formula & space group & system & functional & remark & result \\
\hline
HoCrTeS6 & P-31c & - & ML-r2SCAN+U & - & effective mass of electrons 1.34 m₀ \\
CaSi2 on InAs(110) & - & - & ML-r2SCAN with HSE06 band edges & this method failed a lab check & n-SBH -0.60 eV \\
La5Y2Ga5Pd2 & P3m1 & (0001) surface & ML-RPBE & - & DFT-RPBE adsorption energy E_ads of H -0.58 eV \\
monoclinic Ca2Mg2Bi2AsPO12 & Cm & - & ML-r²SCAN & - & static k value 18.2 \\
β-Al0.75In0.5Ga0.75O3/β-(AlxGa1−x)2O3 (x = 0.125) heterojunction (substrate: β-Al0.75In0.25GaO3(001)) & - & - & an ML model of a dielectric-dependent hybrid + SOC & this method failed a lab check & ΔEv (β-Al0.75In0.5Ga0.75O3 relative to β-Al0.25Ga1.75O3) 0.11 eV \\
Cr(110) on Si3N4(0001) (α-silicon nitride structure) & - & - & ML-r2SCAN+rVV10 with HSE06 band edges & - & n-SBH 3.67 eV \\
hexagonal Pt2In3 (0001) & P63/mmc & - & ML-r²SCAN & - & E_surf 0.88 J m-2 \\
monoclinic Y2Ti3N6 (0 0 1) & C2/m & - & ML-r²SCAN & - & VBM depth below vacuum 2.59 eV \\
rhombohedral C2O3F6 & R3m & - & ML-HSE & - & estimated band gap 8.16 eV \\
InxAl1−xAs (x = 0.5)/InP heterojunction (substrate: GaAs(001)) & - & - & ML-HSE06 + SOC & this method failed a lab check & ΔEv (In0.5Al0.5As relative to InP) 0.20 eV \\
CsHg2AlTe4 & P3121 & carriers: holes & ML-HSE06 with spin-orbit coupling where it matters, averaged at 300 K, over all directions & - & ⟨mh*⟩ (HSE06) 0.82 m₀ \\
a-Sn14.5Ge9.3In7.3Si3.5O65.5 & - & - & ML-r2SCAN with HSE06's shift & a learned potential made the glass; this method failed a lab check & estimated Eg (Tauc) 2.78 eV \\